These calculated values have been blurred a little, so none is exact

| Compound | Space group | System | Method | Remark | Result |
|---|---|---|---|---|---|
| monoclinic HfO2 | - | Y-F pair (Y_Hf–F_O) | approximate DFT-HSE06 | - | transition level above valence band (+1/0) -0.14 eV |
| wurtzite GaN | P63mc | F-Li pair (F_i–Li_Ga) | approximate DFT-HSE06 | Li_Ga–F_i can rearrange into a lower defect | transition level above valence band (-1/-2) 2.33 eV |